Rough figures, taken from calculations and perturbed at random

formula  symmetry  system  functional  remark  result
zinc-blende CdTe  -  P on the Te sublattice and a single Cd vacancy side by side  approximate HSE06  P_Te–v_Cd can rearrange into a lower defect  stabilization energy of the pair in P_Te(-1) + v_Cd(-1) → P_Te–v_Cd(-2) 0.33 eV
InGaZnO4  P2/m  substitutional nitrogen on the oxygen sublattice paired with a gallium vacancy, an ordered alloy  approximate HSE06  v_Ga can rearrange into a lower defect  Fermi-level-dependent binding energy at the conduction band's bottom -1.09 eV
polar orthorhombic HfO2  -  first-neighbour pair formed by the Ti_Hf substitutional defect and a single H interstitial  approximate HSE06  -  complex binding energy for total charge +2 0.12 eV
wurtzite GaN  -  Mn on Ga's site next to a vacancy of N  approximate HSE06  -  reaction energy gain for Mn_Ga(+1) + v_N(+1) → Mn_Ga–v_N(+2) -0.05 eV
monoclinic ZrO2  P21/c  complex of La substituting for Zr and one Ga atom in place of a host Zr atom at nearest-neighbour separation  approximate HSE06  the host may rearrange around Ga_Zr–La_Zr(0)  complex binding energy for total charge 0 1.83 eV
β-Ga2O3  -  Si_Ga substitution beside hafnium replacing a gallium atom  approximate HSE06  -  energy released by the reaction Hf_Ga(+1) + Si_Ga(+1) → Hf_Ga–Si_Ga(+2) -0.27 eV
bixbyite Y2O3  -  Zr on Y's site next to interstitial H  approximate HSE06  -  binding energy (positive if they attract) (Fermi level at the conduction band's bottom) 0.08 eV
HfZrO4  Pc  first-neighbour pair formed by the O monovacancy and Mg occupying one Hf site, an ordered alloy  approximate HSE06  -  stabilization energy of the pair in Mg_Hf(-2) + v_O(+2) → Mg_Hf–v_O(0) 1.24 eV